CaYNi₂P₂ [P3̄m1] / ML-r²SCAN / plasma frequency 3.97 eV
Cs₂ThSb₃O₁₂ [C2/m] / ML-HSE / estimated band gap Eg 2.77 eV
ORhSi [Pnma] / ML-r²SCAN / electrical resistivity at 300 K 37.9 micro-ohm cm
In0.125Al0.0625Ga0.8125As/Si0.59375Ge0.40625 on InP(001) / ML-HSE06 + spin-orbit coupling (remark: this method failed a lab check) / Ev(In₀.₁₂₅Al₀.₀₆₂₅Ga₀.₈₁₂₅As) - Ev(Si₀.₅₉₃₇₅Ge₀.₄₀₆₂₅) -0.20 eV
GaN (101̄0) covered by Mo / ML-r2SCAN with HSE06 band edges (remark: this method failed a lab check) / n-type barrier height 0.88 eV
a-SiO₂/a-HfO₂ heterostructure with a ternary oxide interlayer of 75 cation% Ga and 25 cation% Zr / ML-r²SCAN (remark: a learned potential made the glass; this method failed a lab check; the HfO2 is largely crystalline) / gate threshold voltage shift 0.078 V
magnesium metastannate (MgSnO₃) [R3̄], chromium substituting for magnesium / ML-r2SCAN with HSE06 band edges (remark: further charges may be stable) / (0/-) defect level above the top of the valence band 4.78 eV
Hf₀.₄₅Al₀.₃₈Si₀.₁₇Ox glass / ML-r2SCAN+rVV10 (remark: a learned potential made the glass) / density 6.19 g/cm3
fcc elemental rhodium, (110) facet / ML-RPBE / C adsorption energy (RPBE) 1.50 eV
Zr₂V₈P₇Ru₄ [Pmm2] / ML-r²SCAN / B0 209 GPa
Ca₂SnS₄ [Pbam], at 300 kelvin / ML-r2SCAN+rVV10 / lattice contribution to thermal conductivity in the isotopically pure limit 3.9 W/mK
copper monoxide (CuO) [Imm2], neutral vacant copper site, at the Cu-rich extreme / ML-r²SCAN / ΔEf 1.78 eV